Learned estimates of DFT results for possibly hypothetical materials (not simulated directly)

ML-r²SCAN run on HfZr3AgSb6Au (space group Imma, #74) finished: resistivity times mean free path along best axis = 20.2 ×10⁻¹⁶ Ω m²
ML-r²SCAN run on MnUB4 (space group Pbam, #55) finished: resistivity times mean free path along best axis = 20.2 ×10⁻¹⁶ Ω m²
ML-r²SCAN run on Sn2Ag5La (space group Immm, #71) finished: resistivity times mean free path along best axis = 15.3 ×10⁻¹⁶ Ω m²
ML-r²SCAN run on Ni8Zr6GeP7 (space group C2/m, #12) finished: resistivity times mean free path along best axis = 23.2 ×10⁻¹⁶ Ω m²
ML-r²SCAN run on SnZn2AuSr (space group I4mm, #107) finished: resistivity times mean free path along best axis = 13.8 ×10⁻¹⁶ Ω m²
ML-r²SCAN run on ZnPt2Co (space group R3m, #160) finished: resistivity times mean free path along best axis = 7.4 ×10⁻¹⁶ Ω m²
ML-r²SCAN run on Ti8GaAu3 (space group P4/mmm) finished: resistivity times mean free path along best axis = 14.8 ×10⁻¹⁶ Ω m²
ML-r²SCAN run on NiZn14La (space group Amm2, #38) finished: resistivity times mean free path along best axis = 13.1 ×10⁻¹⁶ Ω m²
ML-r²SCAN run on Ga2ZnCuLa (space group I-4m2, #119) finished: resistivity times mean free path along best axis = 11.7 ×10⁻¹⁶ Ω m²
ML-r²SCAN run on Ni3Cr3Ba10N6 (space group P4/mmm, #123) finished: resistivity times mean free path along best axis = 41.4 ×10⁻¹⁶ Ω m²
ML-r²SCAN run on Pd3ZnY6Eu4 (space group P-1, #2) finished: resistivity times mean free path along best axis = 33.2 ×10⁻¹⁶ Ω m²
ML-r²SCAN run on Li6Ga4Co4Ir3 (space group P-3m1) finished: resistivity times mean free path along best axis = 14.9 ×10⁻¹⁶ Ω m²
ML-r²SCAN run on Ag4Al2Ga (space group Cmmm) finished: resistivity times mean free path along best axis = 10.9 ×10⁻¹⁶ Ω m²
ML-r²SCAN run on LaPtIn5 (space group P4/mmm) finished: resistivity times mean free path along best axis = 13.4 ×10⁻¹⁶ Ω m²
ML-r²SCAN run on Pd15AlMn3 (space group P-4m2, #115) finished: resistivity times mean free path along best axis = 10.2 ×10⁻¹⁶ Ω m²
ML-r²SCAN run on Sb2Rh3Ga5 (space group I4/mmm, #139) finished: resistivity times mean free path along best axis = 15.6 ×10⁻¹⁶ Ω m²
ML-r²SCAN run on Rh23Mo7Ga14ZnBa2 (space group Pmmm, #47) finished: resistivity times mean free path along best axis = 13.3 ×10⁻¹⁶ Ω m²
ML-r²SCAN run on MgTi18Al2Pd15 (space group P1) finished: resistivity times mean free path along best axis = 18.7 ×10⁻¹⁶ Ω m²
ML-r²SCAN run on Mn3Pd8Sn (space group Cmm2) finished: resistivity times mean free path along best axis = 18.0 ×10⁻¹⁶ Ω m²
ML-r²SCAN run on Y12BC2S6N3 (space group P-3m1) finished: resistivity times mean free path along best axis = 23.5 ×10⁻¹⁶ Ω m²
ML-r²SCAN run on V4NiRh5 (space group P4/mmm) finished: resistivity times mean free path along best axis = 6.66 ×10⁻¹⁶ Ω m²
ML-r²SCAN run on AuCu5SrAs2 (space group Pmm2, #25) finished: resistivity times mean free path along best axis = 14.3 ×10⁻¹⁶ Ω m²
ML-r²SCAN+rVV10 run on Fe2Ca3As5Se2 (space group Immm, #71) finished: resistivity times mean free path along best axis = 26.6 ×10⁻¹⁶ Ω m²
ML-r²SCAN run on Mg2FeBi2 (space group C2/c) finished: resistivity times mean free path along best axis = 33.8 ×10⁻¹⁶ Ω m²